Surrogate-model predictions

With ML-predicted HSE06, we obtain for interstitial Fe next to interstitial Si in diamond cubic Si [Fd-3m] a complex binding energy ((Fe_i–Si_i)^{2+} formed from Fe_i^{1+} + Si_i^{1+}, positive means attraction) of 0.79 eV.
With estimated HSE06, we obtain for Ni_i–Li_i in monoclinic HfO2 (remark: shallow levels aren't counted) a donor level (1+/0) above Ev of 5.01 eV.
Calculations on Mn_Al–Ge_Al in theta-Al2O3 with ML-HSE06 yield a complex binding energy (neutral defects, positive means attraction) of 2.99 eV.
With estimated HSE06, we obtain for O_i–Cr_i in 4H-SiC (remark: shallow levels aren't counted) a donor level (1+/0) above Ev of 2 eV.
Calculations on Y_Zr–In_Zr in monoclinic ZrO2 [P21/c, no. 14] with ML-predicted HSE06 yield a complex binding energy ((In_Zr–Y_Zr)^{2-} formed from In_Zr^{1-} + Y_Zr^{1-}, positive means attraction) of -0.12 eV.
With surrogate HSE06, we obtain for Zr_Ga–C_Ga in wurtzite GaN [P63mc, no. 186] (remark: shallow levels aren't counted) a donor level (1+/0) below Ec of 0.22 eV.
With ML-predicted HSE06, we obtain for V_Zn–Y_Zn in wurtzite ZnO (remark: shallow levels aren't counted) a donor level (1+/0) below Ec of 2.2 eV.
With ML-HSE06, we obtain for Cl_N–Be_Al in wurtzite AlN [P63mc, no. 186] (remark: shallow levels aren't counted) a transition level (1+/1−) above Ev of 5.32 eV.